# Predictions of a model fitted to DFT for materials that may not exist

## LiSrNb2O6F [Immm]
ML-DFT (r2SCAN) results
average electron effective mass: 0.7 m_e

## C11H14N2O2 [C2/c]
ML-r2SCAN+rVV10 results
average electron effective mass: 6 m_e

## C12H13I3N4O [P-1]
ML-r2SCAN+rVV10 results
average electron effective mass: 4 m_e

## CdF4 [Pnnm]
ML-r2SCAN+U+rVV10 results
average electron effective mass: 2.5 m_e

## Li2PtS3 [Pm]
ML-DFT (r2SCAN) results
average electron effective mass: 0.6 m_e

## Sr2GeB2O7 [P-42_1m]
ML-DFT (r2SCAN) results
average electron effective mass: 0.5 m_e

## Rb2Rh2US6 [C2/m]
ML-DFT (r2SCAN) results
average electron effective mass: 1.6 m_e

## CsHP2O6 [P-1]
ML-DFT (r2SCAN) results
average electron effective mass: 0.5 m_e

## Sc2Ge2TeF13 [P2_1/c]
ML-r2SCAN+rVV10 results
average electron effective mass: 9 m_e

## BaSrMnVCl6F3 [P-1]
ML-r2SCAN+U results
average electron effective mass: 21 m_e

## KAg2F3 [Cmc2_1]
ML-DFT (r2SCAN) results
average electron effective mass: 0.6 m_e

## NaTlGeOS2 [C2/m]
ML-r2SCAN+rVV10 results
average electron effective mass: 0.7 m_e